| Compound | Space group | Theory | Interband ε2 (1 eV) |
|---|---|---|---|
| Hf₂NbIn | P4/mmm | ML-r2SCAN meta-GGA | 24.8 |
| Ba₂NPd₃Bi₄ | P-4m2 | ML-r2SCAN meta-GGA | 24.8 |
| WCrCu₆ | P4/mmm | ML-r2SCAN meta-GGA | 41.7 |
| Sr₂Hf₇GaSb₃ | I-4m2 | ML-r2SCAN meta-GGA | 26.2 |